Estimates for ideal, clean interfaces

Task: estimate the ML-r2SCAN+rVV10 result for hexagonal Li₃P(0001) on cubic BeSe(100).
Answer: separation work 1.13 J/m²

Task: estimate the ML-r2SCAN+rVV10 result for B3 AlSb(110) on cubic ScNiBi(110).
Answer: separation work 1.93 J/m²

Task: estimate the ML-r2SCAN+rVV10 result for orthorhombic perovskite BaTiO₃(010) on monoclinic Bi₂In₄S₉(001).
Answer: separation work 1.02 J/m²

Task: estimate the ML-r2SCAN+rVV10 result for tetragonal Ni₃P(110) on hexagonal Ru(101̄1).
Answer: separation work 3.81 J/m²

Task: estimate the ML-r2SCAN+rVV10 result for hexagonal AuSn(101̄0) on grossite CaAl₄O₇(100) (remark: this method failed a lab check: work of separation).
Answer: separation work 0.66 J/m²

Task: estimate the ML-r2SCAN+rVV10 result for Fddd TiSi2(111) on P-3m1 MgAl2C2(0001) (remark: this method failed a lab check: work of separation).
Answer: separation work 1.42 J/m²

Task: estimate the ML-r2SCAN+rVV10 result for hexagonal NbB₂(112̄0) on tetragonal Pt₃Ge(101).
Answer: separation work 3.89 J/m²

Q: What does ML-r2SCAN+rVV10 give for A15 W(110) on tetragonal TiAl(110)?
A: The separation work is 4.3 J/m².

Q: What does ML-r2SCAN+rVV10 give for Pm-3n Nb3Sn(110) on Pm-3m TmMg(110)?
A: The separation work is 3.1 J/m².

Task: estimate the ML-r2SCAN+rVV10 result for rhombohedral PdCoO₂(011̄2) on orthorhombic NiGe(011).
Answer: separation work 1.71 J/m²

Task: estimate the ML-r2SCAN+rVV10 result for BeO(101̄0) (wurtzite structure) with a Ce(111) overlayer (remark: this method failed a lab check: a work of adhesion's change between two substrates).
Answer: ideal work of separation (W_sep) 1.01 J/m²

Q: What does ML-r2SCAN+rVV10 give for tetragonal FePt(100) on cubic TaC(100)?
A: The separation work is 3.26 J/m².